# Surrogate-model predictions for materials that may not exist

When the (111) surface of Sr2CoCuGe2N2 [P-4m2] is calculated with ML-RPBE, the adsorption energy of N by RPBE is 0.67 eV.

We ran ML-DFT-r2SCAN on a neutral vacant N site in Nb₃ZrN₄ [#65] (under nitrogen-rich conditions) and found that its formation energy is 1.68 eV.

We ran ML-r2SCAN+rVV10 on a (110)-oriented surface of Cd₂RbNaBrCl₅ [#26] and found that its surface energy is 0.35 J/m2.

We ran ML-r2SCAN+U on Co₃AlLu₄O₁₂ [#2] and found that its electron effective mass is 2.36 m_e.